ML estimates (not first-principles results):

ML-HSE06 + spin-orbit coupling gives the interface of Al0.9375Ga0.0625As0.8125P0.1875 with AlxGa1−xAs (x = 0.9375) on InSb(001) (remark: this method failed a lab check) a CBO (second layer − the first layer) of 0.10 eV.

ML-r2SCAN predicts that Al3Ca on amorphous SiO2 (remark: a learned potential made the glass) has an unrelaxed Wad of 1.60 J m-2.

ML-r2SCAN+rVV10 with HSE06 band edges gives orthorhombic LaInO3(100) on top of tetragonal MgGeAs2(001) a VBO (film − the substrate) of -2.63 eV.

ML-r2SCAN gives triclinic Y3MgGa6Ni3C2 (No. 1) a ħω_p of 3.33 eV.